compound; symmetry; method; remark; top zone-centre optical mode [cm-1]
ScDy2Nd3Se3O6; P1, triclinic; ML-r2SCAN; without LO-TO splitting; 592
Ba7TiBeLa3; P63, hexagonal; ML-r²SCAN+U; without LO-TO splitting; 237
Li2SiTeO6; R3; ML-r2SCAN; without LO-TO splitting; 799
Rb3Cu7O5; R-3; ML-r²SCAN+U; without LO-TO splitting; 675
Ni2ZnPO6; P1, triclinic; ML-r²SCAN+U; without LO-TO splitting; 900
AgSi; F-43m, cubic; ML-HSEsol; without LO-TO splitting; 378
Bi2TeO2; R-3m; ML-r²SCAN+rVV10; without LO-TO splitting; 395
CrGeTeO8; C2221, orthorhombic; ML-r²SCAN+rVV10; without LO-TO splitting; 1019